However they are worded, all statements below give machine-learned estimates of the named method's results, not calculations or measurements. Some random noise has been added.

If you need the work of separation (relaxed, with the impurity staying on whichever surface gives the lower energy) for a film of Au(001) on rock salt-type MgO(001) with O at an areal density of 10.1 nm^-2 at the interface (remark: this method failed a lab check: a work of adhesion's change between two substrates), ML-estimated r2SCAN+rVV10 gives 0.81 J/m².
For Sb occupying one Mo site paired with the vanadium adatom at nearest-neighbour distance in monolayer MoTe2, ML-estimated HSE06 gives the pair stabilization energy (energy saved by combining two neutral defects into a neutral complex) as 2.7 eV.
Applied to W at an interstitial site with one Si atom in place of a host O atom as its nearest neighbour in HfZrO4 (Pc), ML-estimated HSE06 gives the binding energy (cost of moving the two defects far apart, all species neutral) as 2.31 eV.
Checked the ML-estimated r2SCAN+rVV10 relaxed interfacial work of separation for Rh(001) on SnO2(110) (rutile structure) with Mg at an areal density of 9.3 nm^-2 trapped beneath the film (remark: this method failed a lab check: a work of adhesion's change between two substrates) and got 2.5 J/m2.
At the ML-estimated r2SCAN+rVV10 level, the relaxed separation work for Ni(111) on cubic perovskite-type KTaO3(110) with 0.17 ML of O between them (remark: this method failed a lab check: a work of adhesion's change between two substrates) is 1.2 J/m2.
Result for B-ended aluminium diboride-type TiB2(0001) covered first with 9.0e14 atoms/cm² of H and then with Pt(111) (remark: not checked against measurements), ML-estimated r2SCAN level, relaxed separation work (lower of the values for leaving the impurity on the film or on the substrate): 1.1 J/m2.
Estimated dopant segregation energy for Cr on Si(001) with Al occupying one Si site at the interface (remark: an idealized interface) (ML-estimated r2SCAN): -0.93 eV.
Turning to bixbyite-type In2O3(110) coated with Rh(001), with F at 12.4 atoms per nm² at the boundary (remark: this method failed a lab check: a work of adhesion's change between two substrates), the ML-estimated r2SCAN+rVV10 work of separation (relaxed separated slabs minus the joined interface, per unit area, with the impurity on its preferred side) amounts to 1.0 J/m2.
The entry for Ba occupying one Mo site as a nearest neighbour of the B adatom in monolayer MoSe2 records the ML-estimated HSE06 pair binding energy (energy of the isolated neutral defects minus that of the neutral pair) as 1.7 eV.
Within ML-estimated HSE06, the pairing energy (isolated neutral defects minus neutral pair, positive if bound) for a single Ag atom replacing N and S at a site normally held by O side by side in orthorhombic Si2N2O comes to 0.3 eV.
The predicted film-substrate work of separation (including relaxation, with the impurity remaining on the surface where it is more stable) for the Rh(111)-on-PdCoO2(01-12) (delafossite structure) interface carrying 4.4 atoms of O per square nanometre (remark: not checked against measurements), using ML-estimated r2SCAN, is about 1.1 J/m2.
Q: What is the ML-estimated r2SCAN+rVV10 interfacial work of separation for a film of Co(0001) on CaF2(111) (fluorite structure) with a sheet density of 3.9e14 Mn atoms per cm² at the interface (remark: this method failed a lab check: a work of adhesion's change between two substrates)? A: 0.9 J/m2.
The ML-estimated HSE06 result for the binding energy of SiO2 (P3221) containing the As-on-O substitution and a single Pt interstitial as nearest neighbours (remark: all defects neutral) is 4.7 eV.
Based on ML-estimated r2SCAN, the interface segregation energy (lowest-energy interface site minus semiconductor bulk site) for an extra Cu atom between lattice sites at the interface of Na on Si(110) (remark: an idealized interface) is estimated at -1.62 eV.
